According to ML-r2SCAN+rVV10, C28H16Cu2F8Bi2O10 [P-1] has an electron effective mass m* of 8.8 m0.
At the ML-r2SCAN+U level, Fe1 K1 Na1 O6 [P4_2nm] shows a hole eff. mass of 8.5 m0.